Crystal & Symmetry & System & Method & Remark & Result \\
\hline
Li$_2$SiSe$_3$ & Cmc2$_1$ & Se-on-Si antisite & ML-HSE06 hybrid DFT & further charges may be stable & (0/+1) defect level above the top of the valence band 0.7 eV \\
Al$_5$Sc$_3$Mg$_{10}$La$_{12}$ & P4mm & - & ML-r2SCAN meta-GGA & - & bulk modulus 40 GPa \\
double-layer PdSeS & - & - & ML-r2SCAN+rVV10 & this method failed a lab check & work of adhesion (W$_{ad}$) 0.41 J m-2 \\
AlPd$_3$Te$_5$ & Ibam & - & ML-r2SCAN meta-GGA & - & bulk modulus 59 GPa \\
In$_2$SiTe (001) surface & I-42d & from the bulk band edges & ML-r2SCAN+rVV10 & - & valence band maximum below the vacuum level 4.7 eV \\
amorphous Si$_{0.59}$Zr$_{0.34}$Y$_{0.07}$O$_{1.31}$N$_{0.44}$ & - & - & ML-r2SCAN meta-GGA & a learned potential made the glass & static dielectric constant 11 \\
Zn$_9$Pt$_2$Ca$_3$ (001) surface & Immm & - & ML-r2SCAN meta-GGA & - & surface energy γ 1.0 J m-2 \\
Sr(001) in contact with β-silicon nitride-type Si$_3$N$_4$(10−10) & - & - & ML-r2SCAN+rVV10 & this method failed a lab check & separation work 2.3 J m-2 \\
AuAs$_2$Te$_4$ & R-3m & migration of the Au vacancy, ion charge: 2, path: the easiest & ML-r2SCAN+rVV10 on a learned potential's paths & - & activation energy for migration 1.3 eV \\
Ba$_{0.5}$Sr$_{0.5}$TiO$_3$/Sr$_{0.5}$Ca$_{0.5}$ZrO$_3$ (substrate: BiInO$_3$(001)) & - & - & an ML model of a dielectric-dependent hybrid + SOC & this method failed a lab check & barrier height for holes going from the first layer to the second layer 0.9 eV \\
amorphous Se75Sc25 oxide & - & - & an ML model of a learned potential & - & density ρ 3.6 g cm⁻³ \\
amorphous SiO2/HfO2 with an oxide layer of 75% V and 25% Tb & - & - & ML-r2SCAN meta-GGA & a learned potential made the glass; this method failed a lab check; the HfO2 is largely crystalline & change in threshold voltage -0.22 V \\
Fm-3m Pt(111) on Fm-3m LaP(100) & - & - & ML-r2SCAN+rVV10 with HSE06 band edges & this method failed a lab check & n-type Schottky barrier -0.3 eV \\
Ta5Mo4Pd & P4/mmm & - & ML-r2SCAN meta-GGA & - & bulk modulus 234 GPa \\
amorphous Si92Ta8 oxynitride with 68% N & - & - & ML-r2SCAN with HSE06's shift & a learned potential made the glass; this method failed a lab check & predicted optical band gap E$_g$ from the Tauc plot 3.8 eV \\
Pt$_3$Sn(111) contact to 1L-GeS & - & - & ML-r2SCAN+rVV10 with HSE06 band edges & this method failed a lab check & n-type Schottky barrier 1.2 eV \\